Within ML-r2SCAN, Mg$_{8}$ZnNi$_{2}$Pd in #189 is found to have a bulk elastic modulus of 63 GPa.